Rough figures, taken from calculations and perturbed at random.

For a Si(Hf)-W(Hf) pair in baddeleyite-type hafnium(IV) oxide, we find the approximate PBE0 pairing energy (Si(Hf)^{+} + W(Hf)^{2+} ⇌ (Si(Hf)–W(Hf))^{3+}, positive if bound) to be about 0.3 eV.
Next is a S(As)-Si(Ga) pair in cubic gallium monoarsenide, where approximate HSE puts the pairing energy (S(As)^{+} + Si(Ga)^{+} ⇌ (S(As)–Si(Ga))^{2+}, positive if bound) at about -0.5 eV.
For a system consisting of Cl on O's site next to F on O's site in wurtzite ZnO (P63mc), the approximate HSE pairing energy (EF = Ev + Eg/2, positive if bound) is about -0.3 eV.
System: S on O's site next to Si on Ga's site in beta-Ga2O3 (C2/m); functional: approximate PBE0; pairing energy (S(O)^{2+} + Si(Ga)^{+} ⇌ (S(O)–Si(Ga))^{3+}, positive if bound): about -1.2 eV.
For the pairing energy (Mo(W)^{0} + N(S)^{0} ⇌ (Mo(W)–N(S))^{0}, positive if bound) of Mo on W's site next to N on S's site in 2H-WS2 (P63/mmc), approximate HSE yields 0.20 eV.
For the pairing energy (S(N)^{+} + Zr(Al)^{-} ⇌ (S(N)–Zr(Al))^{0}, positive if bound) of a S(N)-Zr(Al) pair in w-aluminium nitride, approximate PBE0 yields 1.41 eV.
The approximate HSE value of the pairing energy (Si(Al)^{-} + Ti(Al)^{-} ⇌ (Si(Al)–Ti(Al))^{2-}, positive if bound) for a Si(Al)-Ti(Al) pair in α-aluminum(III) oxide is about 0.5 eV.
What does approximate HSE give for the pairing energy (C(Si)^{2-} + C(Si)^{0} ⇌ (C(Si)–C(Si))^{2-}, positive if bound) of a C(Si)-C(Si) pair in low quartz (silicon(IV) oxide) (remark: the host may rearrange around C_Si–C_Si(-2); some electrons of C_Si–C_Si(-2) may be the host's own; some electrons of C_Si(-2) may be the host's own; the host may rearrange around C_Si(-2))? 1.9 eV.
